Estimated by a model fitted to DFT

{"compound": "orthorhombic CrB4(101)/tetragonal Ba2HfS4(001)", "method": "ML-estimated r2SCAN+rVV10", "remark": "this method failed a lab check: work of separation", "work of separation [J m⁻²]": 0.9}
{"compound": "Fm-3m Cu(100) on R-3c TeO3(01-12)", "method": "ML-estimated r2SCAN+rVV10", "remark": "this method failed a lab check: work of separation", "work of separation [J m⁻²]": 3.4}